{"formula": "a-Nb13.4Si12.1Ge5.6O68.9", "xc": "ML-r2SCAN with HSE06's shift", "remark": "a learned potential made the glass; this method failed a lab check", "predicted Tauc gap [eV]": 4.63}
{"formula": "a-Sn17.5Zn11.7In9.7O61.2", "xc": "ML-r2SCAN", "remark": "a learned potential made the glass", "static dielectric constant": 15.1}
{"formula": "AsSe3Sn6", "sg": "P21/m", "xc": "ML-r2SCAN", "shear modulus [GPa]": 13.9}
{"formula": "U6InFeSb3", "sg": "Pnnm", "xc": "ML-r2SCAN+rVV10", "predicted band gap [eV]": 0.00}
{"formula": "La4O4S2Se", "sg": "P1", "xc": "ML-r2SCAN", "electronic permittivity by r2SCAN": 5.46}
{"formula": "C8H32S4O16As4", "sg": "P-1", "xc": "ML-r2SCAN+rVV10", "hole mass [m_e]": 7.4}
{"formula": "bilayer SO2", "xc": "ML-r2SCAN+rVV10", "remark": "this method failed a lab check", "work of separation [J/m²]": 0.193}
{"formula": "monolayer arsenene on Ru(0001)", "xc": "ML-r2SCAN+rVV10 with HSE06 band edges", "remark": "this method failed a lab check", "electron barrier [eV]": 0.86}
{"formula": "a-Si–Ti–B–O–N (28.1 at.% Si, 9.9 at.% Ti, 1.6 at.% B, 24.1 at.% O and 36.2 at.% N)", "xc": "ML-r2SCAN with HSE06's shift", "remark": "a learned potential made the glass; this method failed a lab check", "predicted Tauc gap [eV]": 3.38}
{"formula": "ML HfS2/Rh(110)", "xc": "ML-r2SCAN+rVV10", "unrelaxed work of separation [J/m²]": 2.09}
{"formula": "cubic ZnSe(110) with an orthorhombic PdSi(011) overlayer", "xc": "ML-r2SCAN+rVV10", "remark": "this method failed a lab check", "work of separation [J/m²]": 0.87}
{"formula": "AuCuS5Ti(0 1 0) surface", "sg": "P-1", "xc": "ML-r2SCAN", "surface energy [J/m²]": 0.15}
{"formula": "Bi3Nd5", "sg": "P4/nmm", "xc": "ML-r2SCAN", "phonon-limited resistivity at 300 K [μΩ cm]": 66}
{"formula": "GaAs1−xSbx (x = 0.9375)/GaAs1−xSbx (x = 0.5625) interface, pseudomorphic on InP(001)", "xc": "ML-HSE06 + spin-orbit coupling", "remark": "this method failed a lab check", "electron barrier from the first layer into the second [eV]": -0.32}
{"formula": "BiCdTe3", "sg": "P21/m", "xc": "ML-r2SCAN+rVV10", "predicted band gap [eV]": 0.00}
{"formula": "AlAu2Sr2U3(1 0 1) surface", "sg": "P4/mmm", "xc": "ML-r2SCAN", "work function [eV]": 2.90}
{"formula": "CoCuMgNiSe4", "sg": "P4/nmm", "xc": "ML-r2SCAN+rVV10", "shear modulus [GPa]": 21.5}
{"formula": "FrO2Sb(0 1 0) surface", "sg": "C2/c", "case": "from the bulk band edges", "xc": "ML-r2SCAN", "ionization energy [eV]": 3.66}
{"formula": "GaAs1−xSbx (x = 0.0625)/ZnSe1−xTex (x = 0.625) interface, pseudomorphic on MgSe(001)", "xc": "ML-HSE06 + spin-orbit coupling", "remark": "this method failed a lab check", "electron barrier from the first layer into the second [eV]": 0.75}
{"formula": "a-B22.5Si11.2Ba5O61.2", "xc": "ML-r2SCAN+rVV10", "remark": "a learned potential made the glass", "density [g/cm³]": 2.71}
{"formula": "AlCCo2", "sg": "P63/mmc", "case": "one aluminum and one cobalt atom with their lattice sites swapped, charge: 0", "xc": "ML-r2SCAN", "energy to exchange two nearby atoms [eV]": 1.91}
{"formula": "Ba4Bi3Co3O15Sr2", "sg": "P1", "xc": "ML-r2SCAN+U", "shear modulus [GPa]": 31.3}
{"formula": "Mo with P in solid solution (700 K)", "xc": "ML-r2SCAN", "free energy of segregation to grain boundaries [eV]": -1.78}
{"formula": "Na2O9Si2Ti2", "sg": "Pbcn", "case": "Ti-on-Si antisite defect", "xc": "ML-r2SCAN with HSE06 band edges", "remark": "further charges may be stable", "transition level above valence band (+1/0) [eV]": 1.09}